Values estimated by a neural network (not calculations)

## Zn0.25Cd0.75S/In0.5Al0.0625Ga0.4375As0.3125P0.6875 on Si0.625Ge0.375(001)
ML-HSE06 with spin–orbit coupling results
remark: this method failed a lab check
electron barrier from Zn0.25Cd0.75S into In0.5Al0.0625Ga0.4375As0.3125P0.6875: 0.47 eV

## In0.4375Al0.375Ga0.1875P–GaSb0.125As0.875 heterointerface (substrate: GaAs(001))
ML-HSE06 with spin–orbit coupling results
remark: this method failed a lab check
electron barrier from In0.4375Al0.375Ga0.1875P into GaAs0.875Sb0.125: -0.21 eV

## Sn0.09375Si0.90625–Si0.5Ge0.375Sn0.125 heterointerface (substrate: Ge(110))
ML-HSE06 with spin–orbit coupling results
remark: this method failed a lab check
electron barrier from Si0.90625Sn0.09375 into Si0.5Ge0.375Sn0.125: 0.19 eV

## Al0.125In0.875P–In0.4375Ga0.5625As0.0625Sb0.9375 heterointerface (substrate: GaSb(001))
ML-HSE06 with spin–orbit coupling results
remark: this method failed a lab check
electron barrier from In0.875Al0.125P into In0.4375Ga0.5625As0.0625Sb0.9375: 0.15 eV

## Si0.34375Ge0.65625/Si on Si0.25Ge0.75(110)
ML-HSE06 with spin–orbit coupling results
remark: this method failed a lab check
electron barrier from Si0.34375Ge0.65625 into Si: -0.42 eV

## Si0.09375Ge0.875Sn0.03125–Ge0.84375Si0.15625 heterointerface (substrate: Si0.875Sn0.125(001))
ML-HSE06 with spin–orbit coupling results
remark: this method failed a lab check
electron barrier from Si0.09375Ge0.875Sn0.03125 into Si0.15625Ge0.84375: 0.01 eV

## Cd0.4375Zn0.5625Se–Al0.625In0.375As heterointerface (substrate: GaAs(001))
ML-HSE06 with spin–orbit coupling results
remark: this method failed a lab check
electron barrier from Zn0.5625Cd0.4375Se into In0.375Al0.625As: 0.60 eV

## Hg0.1875Mg0.8125S0.75Te0.25–Zn0.4375Mg0.5625S0.6875Te0.3125 heterointerface (substrate: In0.75Al0.25As(001))
ML-HSE06 with spin–orbit coupling results
remark: this method failed a lab check
electron barrier from Hg0.1875Mg0.8125S0.75Te0.25 into Zn0.4375Mg0.5625S0.6875Te0.3125: 0.53 eV

## In0.5625Ga0.4375As0.1875P0.75Sb0.0625–In0.4375Al0.5Ga0.0625P heterointerface (substrate: InP(001))
ML-HSE06 with spin–orbit coupling results
remark: this method failed a lab check
electron barrier from In0.5625Ga0.4375As0.1875P0.75Sb0.0625 into In0.4375Al0.5Ga0.0625P: 0.28 eV

## GaP0.625As0.375–AlAs heterointerface (substrate: Ge(110))
ML-HSE06 with spin–orbit coupling results
remark: this method failed a lab check
electron barrier from GaAs0.375P0.625 into AlAs: -0.10 eV

## Ga0.75Al0.25Sb–AlSb0.9375As0.0625 heterointerface (substrate: GaSb(001))
ML-HSE06 with spin–orbit coupling results
remark: this method failed a lab check
electron barrier from Al0.25Ga0.75Sb into AlAs0.0625Sb0.9375: 0.24 eV

## Al0.9375In0.0625N–Ga0.9375Al0.0625N heterointerface (substrate: GaN(10−10))
ML-HSE06 with spin–orbit coupling results
remark: this method failed a lab check
electron barrier from In0.0625Al0.9375N into Al0.0625Ga0.9375N: -0.75 eV

## Sn0.09375Ge0.90625–Al0.375In0.625P heterointerface (substrate: Si0.25Ge0.75(001))
ML-HSE06 with spin–orbit coupling results
remark: this method failed a lab check
electron barrier from Ge0.90625Sn0.09375 into In0.625Al0.375P: 0.30 eV

## In0.125Al0.6875Ga0.1875N–In0.125Al0.8125Ga0.0625N heterointerface (substrate: In0.1875Ga0.8125N(0001))
ML-HSE06 with spin–orbit coupling results
remark: this method failed a lab check
electron barrier from In0.125Al0.6875Ga0.1875N into In0.125Al0.8125Ga0.0625N: 0.16 eV

## In0.875Al0.125As/In0.4375Ga0.5625As0.75P0.25 on AlSb(001)
ML-HSE06 with spin–orbit coupling results
remark: this method failed a lab check
electron barrier from In0.875Al0.125As into In0.4375Ga0.5625As0.75P0.25: 0.02 eV

## In0.125Al0.875As0.0625P0.9375–Cd0.3125Zn0.6875S heterointerface (substrate: GaAs0.25P0.75(001))
ML-HSE06 with spin–orbit coupling results
remark: this method failed a lab check
electron barrier from In0.125Al0.875As0.0625P0.9375 into Zn0.6875Cd0.3125S: 0.00 eV